Estimates, from a fitted model

Table. ML-estimated low-frequency dielectric constant.
Hg1 Nb2 O8 Zr1, 27.9
O2 Rb1 Y1, 12.9
CsO9Ta3Zn, 24.8
Na3MoNS3 (Pmn21), 8.1
Fe1 O8 Rb1 S2, 8.0
B1 Na1 O6 Sn2, 11.8
O6 Sb1 Ti1 Yb1, 22.0
Zr0.77Ir0.23Br3.1, 6.6
Nd1 S6 Ta1 Ti1, 41.4
PbTi0.5Hf0.5O3, 383
S4 Si1 Zn2, 8.5
F2 O11 Te6 (P2_1/m, monoclinic), 20.2
H24 K3 O26 P5, 5.2
Fe2 In1 O4, 15.6
Ca0.3Sr0.7MnO3, 39.5
Cr1 O9 S2, 5.5
Na1.47Ag0.53MoO4, 8.1
Ba1 Mg1 O6 Si2, 8.6
As2 Na2 O15 Te3 (I4_1/amd, tetragonal), 9.7
Tl2PtBr4, 11.3
C1 Cl6 O1 Yb4, 10.2
O7 Sn2 Sr2 Zn1, 14.7
Sr3NdTm3C3S15, 14.4
O8 Pd1 S2, 5.9